Task: estimate the ML-r2SCAN, from the Fermi surface result for MgAgZn4 [P-6m2, No. 187].
Answer: directionally averaged Drude plasma energy 6.53 eV